Values estimated by a neural network for materials that may not exist (not simulated directly):

crystal, symmetry, method, average interband dielectric loss factor ε″ over the 800–2500 nm band
WTc4Cu4Mg5Y2, Imma, ML-DFT (r2SCAN), 46.3